# Properties predicted by machine learning for real and hypothetical materials

NaV3O8 in P21/m | ML-r2SCAN | hole mass 6.2 m_e
Si28H32B2N8O2S4U in P-1 | ML-r2SCAN+rVV10 | hole mass 14.0 m_e
BeCdSiGeP4 in I-4 | ML-r2SCAN | hole mass 0.44 m_e
KNa3In4Te4S4 in P-1 | ML-r2SCAN+rVV10 | hole mass 1.14 m_e
K2LiTl3Cd3PbCl14 in C2/m | ML-r2SCAN+rVV10 | hole mass 1.83 m_e
C24H23BrO3 in P1 | ML-r2SCAN+rVV10 | hole mass 12.1 m_e
MnBiInS3 in Pnma | ML-r2SCAN | hole mass 1.38 m_e
Ho2SiO4S in Pbcm | ML-r2SCAN | hole mass 1.12 m_e
Zr3Fe4SeBr28 in Pc | ML-r2SCAN+U+rVV10 | hole mass 10.5 m_e
CaSrMo2O8 in I-4m2 | ML-r2SCAN | hole mass 4.9 m_e
RbBiClF3 in C2/m | ML-r2SCAN | hole mass 5.0 m_e
Ra3CoO4 in C2/c | ML-r2SCAN+U | hole mass 8.5 m_e